Neural-network predictions for materials that may not exist.

Within ML-r²SCAN with HSE06's shift, amorphous Ti30.2Sc3.7O66 (remark: a learned potential made the glass; this method failed a lab check) is found to have an estimated Tauc optical gap of 4.05 eV.

Al3As29Se68 glass (at.%) was studied in ML-r²SCAN with HSE06's shift (remark: a learned potential made the glass; this method failed a lab check), where its estimated Tauc optical gap equals 1.56 eV.

(WO3)0.315(SrO)0.304(SiO2)0.293(Ta2O5)0.087 glass was studied in ML-r²SCAN with HSE06's shift (remark: a learned potential made the glass; this method failed a lab check), where its estimated Tauc optical gap equals 4.60 eV.

Within ML-r²SCAN with HSE06's shift, (SiO2)0.522(ZrO2)0.391(Al2O3)0.087 glass (remark: a learned potential made the glass; this method failed a lab check) is found to have an estimated Tauc optical gap of 5.66 eV.

(SiO2)0.674(GeO2)0.274(P2O5)0.053 glass was studied in ML-r²SCAN with HSE06's shift (remark: a learned potential made the glass; this method failed a lab check), where its estimated Tauc optical gap equals 5.94 eV.

Within ML-r²SCAN with HSE06's shift, (Bi2O3)0.562(PbO)0.438 glass (remark: a learned potential made the glass; this method failed a lab check) is found to have an estimated Tauc optical gap of 2.85 eV.

Within ML-r²SCAN with HSE06's shift, Sb28Se27S45 glass (at.%) (remark: a learned potential made the glass; this method failed a lab check) is found to have an estimated Tauc optical gap of 1.44 eV.

In10Sb28Se62 glass (at.%) was studied in ML-r²SCAN with HSE06's shift (remark: a learned potential made the glass; this method failed a lab check), where its estimated Tauc optical gap equals 1.37 eV.

amorphous Zr93Ge7 oxide was studied in ML-r²SCAN with HSE06's shift (remark: a learned potential made the glass; this method failed a lab check), where its estimated Tauc optical gap equals 5.07 eV.

Within ML-r²SCAN with HSE06's shift, Al0.82Y0.12Hf0.06O1.21N0.213 glass (remark: a learned potential made the glass; this method failed a lab check) is found to have an estimated Tauc optical gap of 4.96 eV.

Sn9Ge34Se57 glass (at.%) was studied in ML-r²SCAN with HSE06's shift (remark: a learned potential made the glass; this method failed a lab check), where its estimated Tauc optical gap equals 1.18 eV.

amorphous Te70La17Nb13 oxide was studied in ML-r²SCAN with HSE06's shift (remark: a learned potential made the glass; this method failed a lab check), where its estimated Tauc optical gap equals 3.70 eV.